These calculated values have been blurred a little, so none is exact.

For a Σ3(111) cobalt grain boundary modeled in a 9-fold supercell with an interstitial nitrogen impurity at site 1, the E_seg per defect at the approximate r²SCAN (Ansatz, mesh ang: 32) level of theory is about 0.0 eV.
The hole barrier from the first layer into the second layer obtained with approximate dielectric-dependent hybrid+SOC for β-Al1.5Ga0.5O3/β-Al0.5Ga1.5O3 on β-Al0.25Ga1.75O3(010) (remark: this method failed a lab check: barrier for holes) is about 0.0 eV.
System: the N_{O}–Al_{Zr} complex in monoclinic zirconium dioxide (P2₁/c) (remark: the host may rearrange around Al_Zr–N_O(0)); functional: approximate HSE06 hybrid DFT; E_b (neutral pair from neutral constituents, > 0 is attractive): 2.04 eV.
In approximate dielectric-dependent hybrid+SOC, the electron barrier from the first layer into the second layer associated with β-Al0.75In0.5Ga0.75O3/β-AlIn0.25Ga0.75O3 on β-AlIn0.25Ga0.75O3(−201) is 0.54 eV.
The approximate r²SCAN+rVV10 with HSE06 band edges electron barrier from the bottom layer into the top layer for CdBr₂/HfS₂ bilayer is about 1.39 eV.
For an interstitial hydrogen atom at the interface of In₀.₂₅Ga₀.₇₅As grown on (001)-oriented GaAs (1.56 x 10^14 cm^-2), the solute energy within In₀.₂₅Ga₀.₇₅As referenced to that within GaAs expected from approximate r2SCAN meta-GGA is -0.10 eV.
The approximate r2SCAN meta-GGA number for the metastable (-/2-) charge transition level above the VBM of the Hf_{Si}–Ge_{Si} complex in beta-silicon nitride is 3.17 eV.
At the approximate HSE06 hybrid DFT level, the E_b (neutral pair from neutral constituents, > 0 is attractive) for the B_{Si}–Au_{Si} complex in diamond cubic silicon (Fd3̄m) is 0.94 eV.
The short answer is that the approximate HSE06 hybrid DFT E_b (neutral pair from neutral constituents, > 0 is attractive) for the Hᵢ–C_{Si} complex in 3C-silicon carbide is 2.0 eV.
If you need the lowest energy found at a separation of 4.63 Å relative to the nearest-neighbor pair (charge state -2) for the Ge_{Zr}–C_{O} complex in monoclinic zirconium dioxide, approximate r2SCAN meta-GGA gives 1.08 eV.
The table lists the approximate r²SCAN+rVV10 with HSE06 band edges electron barrier from the substrate into the film for orthorhombic SrHfO₃(101) covered by cubic IrP₃(100) as about -1.41 eV.
We report the approximate r2SCAN meta-GGA ΔE_m for 3D migration for Hf migration by the interstitial mechanism in CdTe (F-43m, zinc-blende, charge +4) as about 1.42 eV.
We report the approximate r²SCAN+rVV10 with HSE06 band edges electron barrier height for a film of Pt₃Sn(111) on LaScO₃(010) (orthorhombic perovskite structure) as 4.05 eV.
Approximate r2SCAN meta-GGA interface segregation energy with respect to a bulk-like site in Si₀.₅Ge₀.₅ for the Si₀.₅Ge₀.₅/Si(001) interface containing Na interstitials (1.69 x 10^14 cm^-2) (remark: the alloy is an ordered stand-in): about 0.0 eV.
For a system consisting of Te in place of Ge or Si at the interface of Si0.5Ge0.5 on Si(110) (0.6×10¹⁴ per cm²) (remark: the alloy is an ordered stand-in), the approximate r2SCAN meta-GGA interface segregation energy with respect to a bulk-like site in Si₀.₅Ge₀.₅ is 0.04 eV.
Approximate HSE06+SOC puts the n-SBH change for Al for Si in the film (site 1, with 2 Ti and 2 Si as neighbours) at a contact of amorphous Ti0.50Si0.50 on Si, wide sample 9 at 0.11 eV.
The short answer is that the approximate HSE06 hybrid DFT E_b (neutral pair from neutral constituents, > 0 is attractive) for the N_{B}–Mg_{B} complex in h-boron nitride (P6₃/mmc) is 2.02 eV.
